Estimated by a model fitted to DFT

{"compound": "zinc-blende GaSb", "system": "interstitial Co atom with charge +1", "method": "surrogate HSE06", "activation energy for migration [eV]": 0.5}
{"compound": "germanium", "system": "Ge-site Ca with an adjacent Ge vacancy [+2]", "method": "ML-predicted HSE06", "long-range migration barrier [eV]": 1.75}
{"compound": "tetragonal rutile SnO2", "system": "1NN complex of Mo substituting for Sn with Al at a site normally held by Sn", "method": "ML-HSE06", "binding energy (positive if they attract) (between neutral defects) [eV]": 2.49}
{"compound": "zinc-blende ZnTe", "system": "Sb substituting Zn and migrating via a Zn vacancy with charge -1", "method": "surrogate r2SCAN", "energy barrier for diffusion (excluding formation) [eV]": 1.46}
{"compound": "monoclinic Ga2O3", "system": "W-on-Ga substitution and Hf occupying one Ga site side by side", "method": "surrogate HSE06", "binding energy of the neutral pair [eV]": 0.07}
{"compound": "α-quartz SiO2", "system": "P atom occupying a Si site next to an extra, interstitial C atom", "method": "ML-HSE06", "reaction energy gain for P_Si(+1) + C_i(+1) → P_Si–C_i(+2) [eV]": -1.01}
{"compound": "diamond cubic Si", "system": "Co_i interstitial beside Ag replacing a Si atom", "method": "ML-HSE06", "pair binding energy (Ag_Si(-1) + Co_i(0) → Ag_Si–Co_i(-1)) [eV]": 1.39}
{"compound": "monoclinic HfO2", "space_group": "P21/c", "system": "Li_Hf-Fe_i pair", "method": "surrogate HSE06", "remark": "shallow levels aren't counted", "ε(0/-1) above the valence band maximum [eV]": 2.78}
{"compound": "ceria (CeO2)", "space_group": "Fm-3m", "system": "Al on Ce's site next to Cu on Ce's site", "method": "surrogate HSE06", "remark": "shallow levels aren't counted", "location of ε(+1/0) above the valence band edge [eV]": 0.79}
{"compound": "hexagonal GaN", "system": "Na in place of one Ga atom beside Li replacing a Ga atom", "method": "ML-estimated HSE06", "binding energy for Li_Ga(-1) + Na_Ga(-2) → Li_Ga–Na_Ga(-3) [eV]": -0.29}
{"compound": "wurtzite BeO", "system": "C on the Be sublattice adjacent to substitutional F on the O site", "method": "ML-estimated HSE06", "remark": "shallow levels aren't counted", "transition level above valence band (+3/+1) [eV]": 3.87}
{"compound": "zinc-blende AlAs", "system": "Mn_Al-Cl_i pair", "method": "estimated HSE06", "remark": "shallow levels aren't counted", "transition level for -1/-2 relative to the VBM [eV]": 1.72}
{"compound": "TiC", "space_group": "Fm-3m", "system": "vacancy-mediated vanadium diffusion on the Ti sublattice, rock-salt", "method": "ML-predicted r2SCAN", "migration barrier [eV]": 4.99}
{"compound": "alpha-Al2O3", "space_group": "R-3c", "system": "Zn on the Al sublattice directly beside Ca on the Al sublattice", "method": "estimated HSE06", "binding energy (positive if they attract) (Fermi level at the valence band's top) [eV]": 0.08}
{"compound": "zinc-blende BN", "system": "Ag-on-B substitution with substitutional Sr on the B site as its nearest neighbour", "method": "surrogate HSE06", "remark": "shallow levels aren't counted", "-1/-2 thermodynamic level below the CBM [eV]": 3.28}
{"compound": "wurtzite ZnO", "space_group": "P63mc", "system": "P on the O sublattice with Ga substituting for Zn as its nearest neighbour", "method": "surrogate HSE06", "stabilization energy of the pair in Ga_Zn(+1) + P_O(0) → Ga_Zn–P_O(+1) [eV]": 0.19}
{"compound": "InGaZnO4", "space_group": "P2/m", "system": "nearest-neighbour pair of a single F atom replacing O and a single As atom replacing In, an ordered alloy", "method": "estimated HSE06", "remark": "shallow levels aren't counted", "+3/+1 ionization level above the VBM [eV]": 2.02}
{"compound": "zinc-blende GaP", "space_group": "F-43m", "system": "1NN complex of a single Mn interstitial with interstitial Cu", "method": "estimated HSE06", "binding energy evaluated at the valence band's top [eV]": -0.41}
{"compound": "wurtzite AlN", "system": "nearest-neighbour pair of a single Sc atom replacing Al and As substituting for Al", "method": "ML-HSE06", "pair binding energy for a Fermi level at the conduction band's bottom [eV]": 0.55}
{"compound": "LiTaO3", "space_group": "R3c", "system": "migration of interstitial Ge, rhombohedral, charge +2", "method": "ML-r2SCAN", "rate-limiting migration barrier [eV]": 1.55}
{"compound": "rhombohedral LaAlO3", "system": "S on interstitial sites in charge state +2", "method": "surrogate r2SCAN", "energy barrier for diffusion (excluding formation) [eV]": 1.91}
{"compound": "4H-SiC", "system": "aluminum on the silicon site paired with niobium at a carbon site", "method": "ML-HSE06", "remark": "shallow levels aren't counted", "transition level above valence band (0/-1) [eV]": 3.08}
{"compound": "monoclinic ZrO2", "system": "complex of Ag substituting for Zr and the Zn_Zr substitutional defect at nearest-neighbour separation", "method": "estimated HSE06", "binding energy of the pair in charge state -1 [eV]": 1.1}
{"compound": "anatase TiO2", "system": "one N atom in place of a host O atom adjacent to an interstitial Be atom", "method": "ML-HSE06", "remark": "shallow levels aren't counted", "ε(+8/+7) above the valence band maximum [eV]": 0.67}
{"compound": "litharge-type SnO", "system": "N interstitial carrying total charge +1", "method": "ML-HSE06", "rate-limiting migration barrier [eV]": 1.51}
{"compound": "zinc-blende GaAs", "system": "Ga in place of one As atom paired with substitutional Hf on the Ga sublattice", "method": "ML-predicted HSE06", "binding energy associated with Ga_As(-1) + Hf_Ga(+1) → Ga_As–Hf_Ga(0) [eV]": 0.61}
{"compound": "rutile GeO2", "system": "complex of the K_Ge substitutional defect and F at an interstitial site at nearest-neighbour separation", "method": "ML-estimated HSE06", "binding energy for K_Ge(+1) + F_i(+1) → K_Ge–F_i(+2) [eV]": 1.44}
{"compound": "sinoite (Si2N2O)", "system": "Be_Si substitution paired with chlorine at an oxygen site", "method": "ML-estimated HSE06", "binding energy (positive if they attract) (between neutral defects) [eV]": 6.35}
{"compound": "CuAu-I ordered InGaAs2", "system": "Ta atom occupying an In site beside Mo substituting for Ga, an ordered alloy", "method": "surrogate HSE06", "remark": "shallow levels aren't counted", "thermodynamic charge transition level (+2/+1) from the valence band [eV]": 0.21}
{"compound": "bixbyite In2O3", "space_group": "Ia-3", "system": "complex of the Y_In substitutional defect and interstitial Li at nearest-neighbour separation", "method": "ML-HSE06", "E_B (neutral) [eV]": 0.01}
{"compound": "hcp Co", "system": "N substituting Co and migrating via a Co vacancy", "method": "surrogate r2SCAN", "energy barrier for diffusion (excluding formation) [eV]": 0.92}
{"compound": "SiGe, ordered as zinc blende (the real alloy is random)", "system": "Sn substituting for Ge directly beside one N atom in an interstitial position", "method": "surrogate HSE06", "binding energy (positive if they attract) (Sn_Ge(0) + N_i(-1) → Sn_Ge–N_i(-1)) [eV]": 0.08}